{"compound": "Bi₃Ti₂O (bismuth titanium oxide)", "space_group": "P3̄m1", "method": "ML-r2SCAN+rVV10", "bulk modulus divided by modulus of rigidity": 2.72}
{"compound": "YbCoGa₅ intermetallic", "space_group": "P4/mmm", "method": "ML-DFT (r2SCAN)", "bulk modulus divided by modulus of rigidity": 1.46}
{"compound": "ZnNi9Mg2", "space_group": "P4/mbm", "method": "ML-DFT (r2SCAN)", "bulk modulus divided by modulus of rigidity": 2.14}
{"compound": "Zr₄AgZn₅ intermetallic", "space_group": "P4/mmm", "method": "ML-DFT (r2SCAN)", "bulk modulus divided by modulus of rigidity": 2.79}